Properties predicted by machine learning for materials that may not exist

Calculations on the (01-18) BiAsTe2S surface in R3m with ML-DFT-r2SCAN yield a specific surface energy of 0.25 J m-2.